{"compound": "1L SnO contacted by CoSi₂ (110)", "method": "ML-r2SCAN+rVV10", "unrelaxed work of separation [J/m²]": 1.43}
{"compound": "monolayer BiOCl on TiSe2", "method": "ML-r2SCAN+rVV10", "unrelaxed work of separation [J/m²]": 0.22}
{"compound": "1L SnO contacted by Ti₃C₂Cl₂", "method": "ML-r2SCAN+rVV10", "unrelaxed work of separation [J/m²]": 0.19}
{"compound": "1L BiOCl contacted by Al (111)", "method": "ML-r2SCAN+rVV10", "unrelaxed work of separation [J/m²]": 0.26}
{"compound": "1L ZrNCl contacted by Cu (100)", "method": "ML-r2SCAN+rVV10", "unrelaxed work of separation [J/m²]": 0.44}
{"compound": "1L HfSe₂ contacted by Ti₃C₂Cl₂", "method": "ML-r2SCAN+rVV10", "unrelaxed work of separation [J/m²]": 0.24}
{"compound": "monolayer ZrS3 on Pd(111)", "method": "ML-r2SCAN+rVV10", "unrelaxed work of separation [J/m²]": 1.81}
{"compound": "1L WSSe (S side down) contacted by Zr (0001)", "method": "ML-r2SCAN+rVV10", "unrelaxed work of separation [J/m²]": 2.68}
{"compound": "1L BiOBr contacted by As (01-12)", "method": "ML-r2SCAN+rVV10", "unrelaxed work of separation [J/m²]": 0.27}
{"compound": "1L SnSe₂ contacted by PtTe", "method": "ML-r2SCAN+rVV10", "unrelaxed work of separation [J/m²]": 0.31}
{"compound": "1L BiOI contacted by Zn (10-10)", "method": "ML-r2SCAN+rVV10", "unrelaxed work of separation [J/m²]": 0.30}
{"compound": "1L Bi₂Te₃ contacted by Mo (111)", "method": "ML-r2SCAN+rVV10", "unrelaxed work of separation [J/m²]": 2.90}
{"compound": "1L ZrS₂ contacted by Sn (101)", "method": "ML-r2SCAN+rVV10", "unrelaxed work of separation [J/m²]": 0.47}
{"compound": "1L ZrNCl contacted by TaSe₂", "method": "ML-r2SCAN+rVV10", "unrelaxed work of separation [J/m²]": 0.23}
{"compound": "1L α-In₂Se₃ (tetrahedral In down) contacted by Bi (0001)", "method": "ML-r2SCAN+rVV10", "unrelaxed work of separation [J/m²]": 0.24}
{"compound": "1L WSSe (S side down) contacted by Zr (10-10)", "method": "ML-r2SCAN+rVV10", "unrelaxed work of separation [J/m²]": 2.92}
{"compound": "monolayer MoS2 on Rh(110)", "method": "ML-r2SCAN+rVV10", "unrelaxed work of separation [J/m²]": 1.90}
{"compound": "monolayer WSi2N4 on HfN(100)", "method": "ML-r2SCAN+rVV10", "unrelaxed work of separation [J/m²]": 0.70}
{"compound": "1L PbI₂ contacted by CoSi₂ (111)", "method": "ML-r2SCAN+rVV10", "unrelaxed work of separation [J/m²]": 0.25}
{"compound": "1L Sb₂Te₃ contacted by Sn (100)", "method": "ML-r2SCAN+rVV10", "unrelaxed work of separation [J/m²]": 0.44}
{"compound": "1L GaS contacted by Tl (10-10)", "method": "ML-r2SCAN+rVV10", "unrelaxed work of separation [J/m²]": 0.29}
{"compound": "1L arsenene contacted by Ag (111)", "method": "ML-r2SCAN+rVV10", "unrelaxed work of separation [J/m²]": 0.83}
{"compound": "1L PdSe₂ contacted by Co (10-10)", "method": "ML-r2SCAN+rVV10", "unrelaxed work of separation [J/m²]": 3.57}
{"compound": "monolayer GaS on Ir(100)", "method": "ML-r2SCAN+rVV10", "unrelaxed work of separation [J/m²]": 1.44}